{"formula": "FrCrSnCl6", "sg": "P312", "xc": "ML-r2SCAN+U+rVV10", "separation between the lowest conduction band and the next one of the same spin [eV]": 0.03}
{"formula": "AuBe2AsS4", "sg": "I-4", "case": "at T = 300 K", "xc": "ML-r²SCAN", "coherences' conductivity κC as a percentage of total lattice thermal conductivity": 5.7}
{"formula": "Ba3Mn2Ni3As6Rh", "sg": "P2_1/m", "xc": "ML-r²SCAN", "net magnetic moment μ [μB per atom]": 0.001}
{"formula": "lead zirconium tin oxide Pb3ZrSn2O9", "sg": "Pmm2", "xc": "ML-r²SCAN", "maximum longitudinal piezoelectric coefficient d33* [pC/N]": 28.9}
{"formula": "intermetallic Ba4Zn3In", "sg": "Pmm2", "xc": "ML-r²SCAN", "reflectivity at 450 nm [%]": 44.9}
{"formula": "samarium platinum arsenide SmPtAs", "sg": "P6_3/mmc", "xc": "ML-r²SCAN", "reflectivity at 650 nm [%]": 46.9}
{"formula": "Mo3AlMgY3La2", "sg": "P-4m2", "xc": "ML-r²SCAN", "imaginary dielectric function ε2 (interband only) at 1 eV": 42.4}
{"formula": "strontium beryllium phosphide SrBeP", "sg": "P4/nmm", "xc": "ML-r2SCAN+rVV10", "shear sound velocity [km/s]": 2.94}
{"formula": "Sr2AgSi3", "sg": "Fmmm", "xc": "ML-r²SCAN", "highest plasma frequency ωp in any direction [eV]": 1.83}
{"formula": "intermetallic Sr2ZnAl7", "sg": "P-4m2", "xc": "ML-r²SCAN", "real part of the dielectric function at 633 nm": 5.1}
{"formula": "SrMg2(PO4)2", "sg": "R-3", "xc": "ML-r²SCAN", "vibrational free energy F_vib at T = 600 K [meV atom⁻¹]": -6}
{"formula": "CaZnF6", "sg": "P-1", "xc": "ML-r2SCAN and HSE06", "αe [Å³ per formula unit]": 9.5}